Approximate values from a learned model for known or invented materials.

With ML-r2SCAN+rVV10, we obtain for a film of Ag(001) on ZrC(001) (rock salt structure) (remark: this method failed a lab check) a work of separation of 1.67 J/m². Calculations on Ga-Ag-Zr-Si glass (14 at.% Ag, 12 at.% Zr and 12 at.% Si, balance Ga) with ML-r2SCAN+rVV10 (remark: a learned potential made the glass) yield a Young's modulus of 81 GPa. Calculations on oxygen vacancy migration in CsYHf2O6 [P2/m] (ion charge: -2, path: the easiest) with ML-HSE06 on a learned potential's paths yield a migration barrier of 0.78 eV. With ML-r2SCAN, we obtain for NdMgPO [C2/c] a static dielectric constant of 18.0. With ML-r2SCAN+rVV10, we obtain for amorphous Ge8In11Si3Se78 (remark: a learned potential made the glass) a formation energy of -0.19 eV/atom. With ML-r2SCAN+U+rVV10, we obtain for RbCaMn2Br7Cl2 [C2/c] a predicted band gap of 0.32 eV. Calculations on Co6SnSi [Pm-3m] with ML-r2SCAN yield a shear modulus of 81 GPa. With ML-HSE06 + spin-orbit coupling, we obtain for In0.9375Al0.0625As0.875Sb0.125/GaSb on GaAs0.125Sb0.875(001) (remark: this method failed a lab check) a hole barrier from the first layer into the second of -0.48 eV. With ML-r2SCAN with HSE06 band edges, we obtain for TiP on SiGe(001) (remark: this method failed a lab check) an electron barrier of 0.58 eV. With ML-r2SCAN+rVV10, we obtain for P63/mmc MoSe2(0001) on Pm-3m TbMg(100) (remark: this method failed a lab check) a work of separation of 1.59 J/m². With ML-r2SCAN with HSE06 band edges, we obtain for boron incorporated on the carbon sublattice (B_C) in Sc4C3 [I-43d] (under the most favorable growth conditions for the defect) (remark: further charges may be stable) a formation energy with Fermi level in mid gap of 1.01 eV. With ML-r2SCAN+rVV10, we obtain for amorphous Ge26S74 (remark: a learned potential made the glass) a formation energy of -0.20 eV/atom. Calculations on a neutral vacant silver site (Va_Ag) in Ag2GaGePS3 [Cm] (silver chemical potential at its upper limit) with ML-r2SCAN yield a formation energy of 0.47 eV. With an ML model of a dielectric-dependent hybrid + spin-orbit coupling, we obtain for the interface of PbTiO3 with KNbxSb1−xO3 (x = 0.5) on a (001) KSbO3 substrate (remark: this method failed a lab check) a hole barrier from the first layer into the second of 1.51 eV. Calculations on the interface of SrSnO3 with Ba0.5Ca0.5Sn0.75Ti0.25O3 on a (001) Ba0.5Sr0.5Sn0.25Ti0.75O3 substrate with an ML model of a dielectric-dependent hybrid + spin-orbit coupling (remark: this method failed a lab check) yield a hole barrier from the first layer into the second of -0.22 eV. Calculations on LaF3 [Pnma] with ML-HSE06 yield an electronic permittivity of 2.61. Calculations on La3Y5O12 [P21] with ML-r2SCAN+U yield a predicted band gap of 4.32 eV. With ML-r2SCAN+rVV10, we obtain for DyZnPO [R-3m] a formation energy of -2.14 eV/atom. With ML-r2SCAN+U, we obtain for La2ZnCuO6 [P-1] a hole mass of 1.34 m_e. With ML-r2SCAN, we obtain for Rb3AsO3S [P21/m] a static dielectric constant of 6.8. Calculations on the (0001) facet of BaLaO2 [R-3m] with ML-PBEsol yield a surface energy of 0.69 J/m2. With ML-r2SCAN, we obtain for LaPd5Sn [P4/mmm] a formation energy of -0.64 eV/atom. Calculations on In0.4375Al0.375Ga0.1875As0.9375P0.0625/AlAs0.4375Sb0.5625 on InP(001) with ML-HSE06 + spin-orbit coupling (remark: this method failed a lab check) yield an electron barrier from the first layer into the second of 0.51 eV. With ML-r2SCAN+rVV10, we obtain for the (001) facet of Rb2CaThTe4 [P2/m] a surface energy of 0.40 J/m2.